Values estimated by a neural network for materials that may not exist:

- MgZrN2 [#141], hydrogen interstitial defect: ML-r2SCAN with HSE06 band edges (remark: further charges may be stable) transition level above valence band (+1/0) 1.60 eV